Estimates for ideal, clean interfaces

ML-estimated r²SCAN+rVV10 gives orthorhombic Ni2Si (001) on top of cubic HoHg (100) a work of separation of 3.7 J/m². ML-estimated r²SCAN+rVV10 gives tetragonal Y2BiO2 (103) on top of tetragonal Hf3Te2 (001) a work of separation of 0.4 J/m².